the BiV₃O₉(001) surface (space group P2₁/c, monoclinic) (from the bulk band edges) was studied in ML-DFT-HSE06, where its CBM depth below vacuum equals 5.02 eV.

the TiGa₂Ag₂Ge₂S₈O₂(101) surface (space group P2₁, monoclinic) (from the bulk band edges) was studied in ML-DFT-HSE06, where its CBM depth below vacuum equals 4.30 eV.

Within ML-DFT-r2SCAN, the YHf₃TlSn₂S₂O₈(131) surface (space group C222, orthorhombic) (from the bulk band edges) is found to have a CBM depth below vacuum of 2.99 eV.

Within ML-DFT-HSE06, the Lu₂Se₂S(010) surface (space group C2/m, monoclinic) (from the bulk band edges) is found to have a CBM depth below vacuum of 3.70 eV.

the Ag₂CdSiSe₃S(001) surface (space group Cm, monoclinic) (from the bulk band edges) was studied in ML-DFT-HSE06, where its CBM depth below vacuum equals 3.92 eV.

the SrCO₃(10-1) surface (space group P-1, triclinic) (from the bulk band edges) was studied in ML-DFT-r2SCAN, where its CBM depth below vacuum equals 0.78 eV.

The (041) surface of Cs2TiSe3 (space group Cmcm) (from the bulk band edges) was studied in ML-DFT-HSE06, where its CBM depth below vacuum equals 2.76 eV.

the Sr₂BiTaO₆(111) surface (space group P4mm, tetragonal) (from the bulk band edges) was studied in ML-DFT-r2SCAN, where its CBM depth below vacuum equals 2.30 eV.

the SrNb₂O₃(PO₄)₂(0001) surface (space group R-3c, rhombohedral) (from the bulk band edges) was studied in ML-DFT-HSE06, where its CBM depth below vacuum equals 2.48 eV.

the CuMg₂NiO₄(101) surface (space group Imma, orthorhombic) (from the bulk band edges) was studied in ML-DFT-HSE06, where its CBM depth below vacuum equals 2.62 eV.

Within ML-DFT-HSE06, the (112) surface of CaTi(AsO4)2 (space group I-4m2) (from the bulk band edges) is found to have a CBM depth below vacuum of 4.48 eV.

the RbB₄CN₃(20-25) surface (space group P6₃/mmc, hexagonal) (from the bulk band edges) was studied in ML-DFT-HSE06, where its CBM depth below vacuum equals 1.82 eV.

the IrSbSe(111) surface (space group C2/c, monoclinic) (from the bulk band edges) was studied in ML-DFT-HSE06, where its CBM depth below vacuum equals 3.88 eV.

the Na₂O₂(10-12) surface (space group P6₃/mmc, hexagonal) (from the bulk band edges) was studied in ML-DFT-r2SCAN, where its CBM depth below vacuum equals 0.59 eV.

the Ca₃P₂(111) surface (space group Ia-3, cubic) (from the bulk band edges) was studied in ML-r²SCAN+rVV10, where its CBM depth below vacuum equals 1.43 eV.

Within ML-DFT-r2SCAN, the ZnAl₂SnO₆(010) surface (space group Pc, monoclinic) (from the bulk band edges) is found to have a CBM depth below vacuum of 4.29 eV.

the MnMgF₆(0001) surface (space group R-3, rhombohedral) (from the bulk band edges) was studied in ML-r²SCAN+U, where its CBM depth below vacuum equals 7.57 eV.

The (001) surface of C9H10AgAlS3 (space group P21) (from the bulk band edges) was studied in ML-DFT-HSE06, where its CBM depth below vacuum equals 1.77 eV.

the SrDy₂PdO₅(201) surface (space group P4/mbm, tetragonal) (from the bulk band edges) was studied in ML-DFT-r2SCAN (remark: 4f levels left out), where its CBM depth below vacuum equals 1.73 eV.

the Cu₃Ti₂Ta₂O₁₂(40-1) surface (space group C2/m, monoclinic) (from the bulk band edges) was studied in ML-DFT-HSE06, where its CBM depth below vacuum equals 4.81 eV.

the BaCaSiS₄(001) surface (space group P2₁/m, monoclinic) (from the bulk band edges) was studied in ML-DFT-HSE06, where its CBM depth below vacuum equals 0.35 eV.

the Gd₂Ge₂O₇(111) surface (space group C2/m, monoclinic) (from the bulk band edges) was studied in ML-DFT-HSE06, where its CBM depth below vacuum equals 1.44 eV.

The (001) surface of Bi8Te9P4S9 (space group Pmc21) (from the bulk band edges) was studied in ML-r²SCAN+rVV10, where its CBM depth below vacuum equals 4.61 eV.

the Cs₃GaP₂(001) surface (space group P-1, triclinic) (from the bulk band edges) was studied in ML-DFT-HSE06, where its CBM depth below vacuum equals 0.32 eV.